The (010) facet of Ta<sub>7</sub>La<sub>8</sub>PO<sub>32</sub> (space group P1, No. 1) was studied in ML-r²SCAN, where its surface energy equals 0.91 J/m².
Within ML-r²SCAN, AlGaAs<sub>2</sub>(001) with a LaPd<sub>3</sub> overlayer is found to have an interface energy of 0.11 J/m².
The (11-21) facet of hafnium digermanide (space group P6<sub>2</sub>22, No. 180) was studied in ML-r²SCAN, where its adsorption energy of O by r2SCAN equals -1.88 eV.
Within ML-r²SCAN, Rh<sub>3</sub>Ru in contact with SiO<sub>2</sub> (remark: a learned potential made the glass) is found to have a unrelaxed work of separation of 0.65 J/m².
Within ML-r²SCAN, Sn<sub>4</sub>Co<sub>3</sub> (space group Pnma, No. 62) is found to have a bulk modulus of 97 GPa.
Within ML-r²SCAN, Gd<sub>2</sub>Sr<sub>3</sub>O<sub>6</sub> (space group I4/mmm, No. 139) is found to have a static dielectric constant of 32.6.
Within ML-r²SCAN, Ag2CdSnSe2S2 (space group C2) is found to have a hole mass of 0.80 m_e.
Within ML-r2SCAN+U, WNiCu<sub>15</sub>Y<sub>5</sub>Ba<sub>10</sub>O<sub>36</sub> (space group P-1, No. 2) is found to have a bulk modulus of 118 GPa.